Properties predicted by machine learning for real and hypothetical materials (not simulated directly)

Calculations on Ca3RuNi2 [P-1] with ML-DFT (r2SCAN) yield a formation energy of -0.03 eV/atom. Calculations on rhombohedral Nd$_{14}$Cu$_2$V$_6$S$_7$ [R-3m] with ML-DFT (r2SCAN) yield a formation energy of -1.02 eV/atom.